Surrogate-model predictions

Task: estimate the ML-predicted r2SCAN+rVV10 result for Fm-3m La(111) on I4/mmm Pa(101).
Answer: W_sep 2.5 J/m²

Task: estimate the ML-predicted r2SCAN+rVV10 result for a film of rock-salt TbAs(100) on D8m V5Si3(100).
Answer: W_sep 2.6 J/m²